Estimates for ideal, clean interfaces

According to ML-estimated r²SCAN+rVV10, matlockite-type neodymium oxychloride (001) with a hexagonal Pt2Si3(0001) overlayer (remark: this method failed a lab check: work of separation) has a work of separation (WoS) of 0.45 J m⁻².

At the ML-estimated r²SCAN+rVV10 level, tetragonal Sr4As2O(001) with an orthorhombic ruthenium diantimonide (101) overlayer shows a work of separation (WoS) of 1.32 J m⁻².

At the ML-estimated r²SCAN+rVV10 level, cubic ScPd3(100) with a monoclinic zirconium tritelluride (001) overlayer shows a work of separation (WoS) of 1.95 J m⁻².

According to ML-estimated r²SCAN+rVV10, P63mc Ru7B3(11-20) on P6222 NbSi2(10-10) has a work of separation (WoS) of 5.51 J m⁻².

At the ML-estimated r²SCAN+rVV10 level, AlB2-type ThNi2(10-11) with a cubic titanium nitride (100) overlayer shows a work of separation (WoS) of 1.93 J m⁻².

At the ML-estimated r²SCAN+rVV10 level, cubic silver oxide (110) with a hexagonal manganese arsenide (10-10) overlayer (remark: this method failed a lab check: work of separation) shows a work of separation (WoS) of 1.71 J m⁻².

According to ML-estimated r²SCAN+rVV10, cubic MgAu(110) with a cubic iridium(111) overlayer has a work of separation (WoS) of 3.27 J m⁻².

According to ML-estimated r²SCAN+rVV10, cubic strontium oxide (100) with a hexagonal rhenium(10-10) overlayer (remark: this method failed a lab check: work of separation) has a work of separation (WoS) of 1.15 J m⁻².

According to ML-estimated r²SCAN+rVV10, cubic HfW2(100) with a MgCu2-type YPt2(100) overlayer has a work of separation (WoS) of 5.25 J m⁻².

According to ML-estimated r²SCAN+rVV10, CrSi2-type tantalum digermanide (0001) with a cubic TiRu(111) overlayer has a work of separation (WoS) of 4.3 J m⁻².

At the ML-estimated r²SCAN+rVV10 level, face-centered cubic platinum(100) with an α-Co2Si(001) overlayer shows a work of separation (WoS) of 4.56 J m⁻².

At the ML-estimated r²SCAN+rVV10 level, orthorhombic ruthenium diboride (110) with a tetragonal TiAlN2(001) [rock salt (100)] overlayer shows a work of separation (WoS) of 2.81 J m⁻².

At the ML-estimated r²SCAN+rVV10 level, iron(110) bonded to YB-terminated yttrium diboride (11−21) (remark: this method has passed no lab check, and failed one on pairs that react) shows an interfacial cleavage energy of 4.1 J m⁻².

At the ML-estimated r²SCAN+rVV10 level, tin(100) bonded to magnesium titanate (10−14) (remark: this method failed a lab check: a work of adhesion's change between two substrates) shows an interfacial cleavage energy of 0.48 J m⁻².

At the ML-estimated r²SCAN+rVV10 level, R-3m PtCoO2(0001) on P63/mmc CuAlO2(11-20) (remark: this method failed a lab check: work of separation) shows a work of separation (WoS) of 2.68 J m⁻².

According to ML-estimated r²SCAN+rVV10, tetragonal yttrium tetraboride (110) with a monoclinic Cu6Sn5(110) overlayer has a work of separation (WoS) of 2.59 J m⁻².

According to ML-estimated r²SCAN+rVV10, orthorhombic PtGeSe(010) with a tetragonal CuAu(001) overlayer (remark: this method failed a lab check: work of separation) has a work of separation (WoS) of 1.94 J m⁻².

At the ML-estimated r²SCAN+rVV10 level, tetragonal copper aluminum diselenide (101) with a 3C-Ag(110) overlayer (remark: this method failed a lab check: work of separation) shows a work of separation (WoS) of 0.93 J m⁻².

At the ML-estimated r²SCAN+rVV10 level, P21212 Pd7Se4(010) on I4/mcm Ir3Si(001) shows a work of separation (WoS) of 2.95 J m⁻².

According to ML-estimated r²SCAN+rVV10, hexagonal zinc(0001) with a MAX-phase Zr2InN(0001) overlayer has a work of separation (WoS) of 3.14 J m⁻².

At the ML-estimated r²SCAN+rVV10 level, I41/amd YSi2(101) on Pm-3m YAg(110) shows a work of separation (WoS) of 2.34 J m⁻².

At the ML-estimated r²SCAN+rVV10 level, hexagonal gallium nitride (11-20) with a cubic Ni3Ge(110) overlayer (remark: this method failed a lab check: work of separation) shows a work of separation (WoS) of 2.63 J m⁻².

At the ML-estimated r²SCAN+rVV10 level, cubic calcium(100) with a monoclinic cobalt monogermanide (110) overlayer shows a work of separation (WoS) of 2.34 J m⁻².

According to ML-estimated r²SCAN+rVV10, trigonal magnesium iodide (0001) with a hexagonal Ta2AlC(0001) overlayer (remark: this method failed a lab check: work of separation) has a work of separation (WoS) of 0.33 J m⁻².

At the ML-estimated r²SCAN+rVV10 level, Cmcm Pd3Te2(010) on Pnma Sb2Se3(100) (remark: this method failed a lab check: work of separation) shows a work of separation (WoS) of 0.65 J m⁻².

According to ML-estimated r²SCAN+rVV10, cubic Mo3Ge(100) with a tetragonal VNi3(001) overlayer has a work of separation (WoS) of 5 J m⁻².

According to ML-estimated r²SCAN+rVV10, tetragonal NbPd3(001) with a rock-salt niobium nitride (100) overlayer has a work of separation (WoS) of 2.97 J m⁻².

At the ML-estimated r²SCAN+rVV10 level, Pmmn Cu3Al(100) on Pmmn Ag3Sn(100) shows a work of separation (WoS) of 2.16 J m⁻².

At the ML-estimated r²SCAN+rVV10 level, tetragonal copper dialuminide (110) with a L12 ThRh3(110) overlayer shows a work of separation (WoS) of 4.86 J m⁻².

According to ML-estimated r²SCAN+rVV10, cubic FeCo(110) with a cubic lanthanum tristannide (100) overlayer has a work of separation (WoS) of 2.87 J m⁻².

According to ML-estimated r²SCAN+rVV10, rhombohedral calcium cyanamide (01-12) with a cubic MgAg(110) overlayer (remark: this method failed a lab check: work of separation) has a work of separation (WoS) of 0.67 J m⁻².

According to ML-estimated r²SCAN+rVV10, cubic zinc sulfide (111)A with a trigonal hafnium diselenide (0001) overlayer has a work of separation (WoS) of 0.29 J m⁻².